Note: every value here is a machine-learned estimate of the named method's result; none was calculated or measured. Some random noise has been added.

What does ML-predicted HSE06 give for the pair stabilization energy (energy saved by combining two neutral defects into a neutral complex) of monolayer MoS2 with the V_S defect sitting right next to Ag on the Mo sublattice? 2.5 eV.
Evaluating the impurity-modified work of separation for Mo(110) in contact with Sc2O3(110) (bixbyite structure) across an interface containing S at 13.2 atoms per nm² (remark: this method failed a lab check: a work of adhesion's change between two substrates) with ML-predicted r2SCAN+rVV10 gives 0.8 J/m2.
The ML-predicted r2SCAN best-site segregation energy for Hf at an interstitial site at the plane of contact between NbGe2 and Si(001) (remark: an idealized interface) is -3.0 eV.
In the case of the N_Si substitutional defect at the interface that Si(001) forms with amorphous B0.9Hf0.1O1.55 (remark: an idealized interface; a learned potential made the glass), the dopant segregation energy (best interface site relative to the semiconductor interior, negative if the interface is preferred) from ML-predicted r2SCAN is about -1.4 eV.
For the dopant-decorated vacancy Mg3BV in Si (Fd-3m) (remark: all defects neutral), we find the ML-predicted HSE06 total binding energy to be 5.32 eV.
Estimated pairwise binding energy for Sb on a host lattice site and substitutional B on the Ge site on neighbouring sites in Ge (Fd-3m) (remark: all defects neutral) (ML-predicted HSE06): 1.2 eV.
The total neutral-cluster binding energy obtained with ML-predicted HSE06 for a cluster of one B and one As substituted next to a vacancy in silicon is about 2.76 eV.
[ML-predicted HSE06] The binding energy for an interstitial Zn atom directly beside one vanadium atom in an interstitial position in SiGe (F-43m) (remark: all defects neutral) is about 1.0 eV.
Result for C at an interstitial site and substitutional Al on the Si site in adjacent positions in the hafnon, HfSiO4 lattice (remark: all defects neutral), ML-predicted HSE06 level, pair binding energy: 2.8 eV.
